Machine-learning estimates, not calculations

quartz (SiO2) (P3221), K_i-Li_i pair | ML-HSE06 | reaction energy gain for K_i(+1) + Li_i(+1) → K_i–Li_i(+2) -1.02 eV
rutile SnO2, empty O lattice site immediately neighbouring the Mg-on-Sn substitution | surrogate HSE06 | binding energy (positive if they attract) (Fermi level at the valence band's top) 0.67 eV
B1 MgO, complex of substitutional Cl on the O sublattice and an extra, interstitial Fe atom | ML-HSE06 | charge-neutral pair binding energy 0.24 eV
3C-SiC, In replacing a C atom beside a B atom occupying a C site | ML-estimated HSE06 | binding energy (positive if they attract) (between neutral defects) 1.5 eV
cubic GaP, nearest-neighbor pair of the Ga vacancy and a Fe atom occupying a Ga site | ML-estimated HSE06 | complex binding energy for total charge -2 0.24 eV
wurtzite AlN (P63mc), As replacing a N atom next to a vacant Al site | surrogate HSE06 | binding energy (positive if they attract) (As_N(+2) + v_Al(+1) → As_N–v_Al(+3)) 6.44 eV
fluorite CaF2, C_F-C_i complex | surrogate HSE06 | E_B (neutral) 3.81 eV
anatase TiO₂ (I4₁/amd), N on the O site next to a vanadium interstitial | ML-predicted DFT-HSE06 | binding energy E_b (Fermi level at the host's own trapped hole's level, energy cost of separating the pair) -3.04 eV